Machine-learning estimates, not calculations

crystal & functional & remark & result \\
\hline
Pnma CoB(210) on Fm-3m Pd(100) & ML-predicted r²SCAN+rVV10 & - & work per unit area to separate the interface into two free surfaces 4.1 J/m2 \\
ScPt(111) (Pm-3m)/ZrTe$_5$(010) (Cmcm) stack & ML-predicted r²SCAN+rVV10 & - & work per unit area to separate the interface into two free surfaces 1.5 J/m2 \\
film of Ti(0001) on Nb$_2$O$_5$(100) (B-type pentoxide type) & ML-predicted r²SCAN+rVV10 & this method failed a lab check: a work of adhesion's change between two substrates & reversible work per unit area to separate the interface into two free surfaces 4.3 J/m2 \\
HfSi(110) (Pnma)/NbP(103) (I4$_1$md) stack & ML-predicted r²SCAN+rVV10 & - & work per unit area to separate the interface into two free surfaces 2.7 J/m2 \\